Machine-learning estimates for real and hypothetical materials (not first-principles results)

amorphous H35Si34C31 at 2.086 g/cm³ / ML-r2SCAN+rVV10 (remark: a learned potential made the glass) / energy of formation from the elements: 0.04 eV atom⁻¹
Zr0.4Al0.36Hf0.24O1.82 glass / ML-r2SCAN+rVV10 (remark: a learned potential made the glass) / energy of formation from the elements: -3.53 eV atom⁻¹
Si0.59Ca0.26Zr0.15O1.74 glass / ML-r2SCAN+rVV10 (remark: a learned potential made the glass) / energy of formation from the elements: -3.20 eV atom⁻¹
B0.47Ti0.2Si0.17Zr0.16O1.77 glass / ML-r2SCAN+rVV10 (remark: a learned potential made the glass) / energy of formation from the elements: -2.93 eV atom⁻¹
gallium indium oxide glass (In/(Ga+In) = 0.42) / ML-r2SCAN+rVV10 (remark: a learned potential made the glass) / energy of formation from the elements: -1.91 eV atom⁻¹
H0.6C0.25Si0.08O0.07 glass (mass density 1.895 g cm⁻³) / ML-r2SCAN+rVV10 (remark: a learned potential made the glass) / energy of formation from the elements: -0.45 eV atom⁻¹
silicon boron oxynitride glass (B/(Si+B) = 0.24, N/(N+O) = 0.45) / ML-r2SCAN+rVV10 (remark: a learned potential made the glass) / energy of formation from the elements: -1.93 eV atom⁻¹
Hf0.78Ta0.22O2.11 glass / ML-r2SCAN+rVV10 (remark: a learned potential made the glass) / energy of formation from the elements: -3.57 eV atom⁻¹
amorphous Co68Hf15Fe8Bi9 / ML-r²SCAN (remark: a learned potential made the glass) / energy of formation from the elements: 0.04 eV atom⁻¹
amorphous Sb42Ag15Ge43 / ML-r2SCAN+rVV10 (remark: a learned potential made the glass) / energy of formation from the elements: 0.18 eV atom⁻¹
Co0.48Fe0.2B0.17Nb0.15 glass / ML-r²SCAN (remark: a learned potential made the glass) / energy of formation from the elements: 0.00 eV atom⁻¹
amorphous Fe88B9W3 / ML-r²SCAN (remark: a learned potential made the glass) / energy of formation from the elements: 0.13 eV atom⁻¹